Sc<sub>3</sub>Mg<sub>2</sub>Ru [No. 65] by ML-r2SCAN meta-GGA -> average interband dielectric loss factor ε″ over the 800–2500 nm band 35.7
NbAl<sub>12</sub>Ag<sub>12</sub>Pd<sub>9</sub> [No. 14] by ML-r2SCAN meta-GGA -> average interband dielectric loss factor ε″ over the 800–2500 nm band 47.9
BaAu<sub>4</sub>Sr<sub>2</sub>Al [No. 166] by ML-r2SCAN meta-GGA -> average interband dielectric loss factor ε″ over the 800–2500 nm band 33.2
Sm<sub>18</sub>ZnSn<sub>2</sub>Rh<sub>15</sub> [No. 8] by ML-r2SCAN meta-GGA -> average interband dielectric loss factor ε″ over the 800–2500 nm band 40.3
WNi5Zn4 [P4/mmm] by ML-r2SCAN meta-GGA -> average interband dielectric loss factor ε″ over the 800–2500 nm band 42.2
PdAl<sub>2</sub>Si<sub>2</sub> [No. 12] by ML-r2SCAN meta-GGA -> average interband dielectric loss factor ε″ over the 800–2500 nm band 26.3
Ta<sub>2</sub>Cu<sub>3</sub> [No. 43] by ML-r2SCAN meta-GGA -> average interband dielectric loss factor ε″ over the 800–2500 nm band 49.0
Zr<sub>2</sub>MoCo [No. 123] by ML-r2SCAN meta-GGA -> average interband dielectric loss factor ε″ over the 800–2500 nm band 43.8
BaAu<sub>10</sub>Bi [No. 47] by ML-r2SCAN meta-GGA -> average interband dielectric loss factor ε″ over the 800–2500 nm band 40.7
Hf3Sc9Cu7Pt5 [Pc] by ML-r2SCAN meta-GGA -> average interband dielectric loss factor ε″ over the 800–2500 nm band 43.1
Sc<sub>2</sub>TiAl [No. 51] by ML-r2SCAN meta-GGA -> average interband dielectric loss factor ε″ over the 800–2500 nm band 30.8
Sr<sub>36</sub>La<sub>24</sub>Sn<sub>5</sub>Sb<sub>15</sub> [No. 115] by ML-r2SCAN meta-GGA -> average interband dielectric loss factor ε″ over the 800–2500 nm band 16.0